Machine-learning estimates, not calculations

{"formula": "wurtzite gallium nitride", "case": "Hf_Ga-C_N associate", "xc": "ML-DFT-HSE06", "remark": "shallow levels aren't counted", "donor level (+1/0) above Ev [eV]": 0.32}
{"formula": "diamond cubic silicon", "sg": "Fd-3m", "case": "interstitial vanadium next to O at a substitutional site", "xc": "estimated DFT-HSE06", "remark": "shallow levels aren't counted", "acceptor level (0/-1) above Ev [eV]": 1.02}
{"formula": "monoclinic HfO2", "sg": "P21/c", "case": "Cd on Hf's site next to Sr on Hf's site", "xc": "surrogate DFT-HSE06", "remark": "shallow levels aren't counted", "transition level (-2/-4) above Ev [eV]": 2.13}
{"formula": "3C-silicon carbide", "sg": "F-43m", "case": "B_Si-Au_C associate", "xc": "ML-predicted DFT-HSE06", "remark": "shallow levels aren't counted", "double acceptor level (-1/-2) above Ev [eV]": 2.04}